Estimates from a network trained on simulations for materials that may not exist (not first-principles results).

Rb2Ac2Si3O10 [No. 139]
functional: ML-hybrid DFT (HSE06)
predicted direct band gap: 5.95 eV